Within ML-r2SCAN+rVV10 and r2SCAN, Sr5OS4 (space group I4) is found to have a largest clamped film e31f of 0.167 C/m².
Within ML-r2SCAN meta-GGA, Cu2Zr (space group I4/mmm) is found to have a size of the spin polarisation at Fermi level of 2.6 %.
Ir1 Pd5 Ti2 (space group #12) was studied in ML-r2SCAN meta-GGA, where its spin polarisation of current equals 6 %.
Co1 Ni3 (space group #47) was studied in ML-r2SCAN meta-GGA, where its universal anisotropy index equals 1.02.
Ir2 Li1 Sm2 (space group #71) was studied in ML-r2SCAN meta-GGA, where its permittivity at 633 nm (ε1) equals 2.7.
Within ML-r2SCAN meta-GGA, Ag5 Al1 Au6 Sn2 Zr2 (space group #5) is found to have a highest plasma frequency of 3.73 eV.
Au4 Ga2 Sn1 (space group #139) was studied in ML-r2SCAN meta-GGA, where its resistivity times mean free path along best axis equals 10.9 ×10⁻¹⁶ Ω m².
CaSrSi (space group F-43m) was studied in ML-r2SCAN with spin–orbit coupling, where its r2SCAN gap with the coupling equals 0.86 eV.